Output of a DFT surrogate for materials that may not exist

Q: What does ML-r2SCAN meta-GGA give for Ti<sub>6</sub>LaPO<sub>13</sub> (Pm)?
A: The estimated hydrostatic deformation potential of the lowest direct gap (dE/d ln V) is 0.74 eV.

Q: What does ML-r2SCAN+rVV10 shifted to the HSE06 gap give for Ca2Sn(OH)8 (P21/c)?
A: The n at 589 nm is 1.66.

Task: estimate the ML-r2SCAN meta-GGA result for W<sub>2</sub>Nb<sub>2</sub>Ta (Cmcm).
Answer: elastic modulus c<sub>33</sub> 320 GPa

Task: estimate the ML-r2SCAN meta-GGA result for Si<sub>3</sub>Ga<sub>2</sub>S (I4/mmm).
Answer: energy of the lowest-lying plasmon 16.9 eV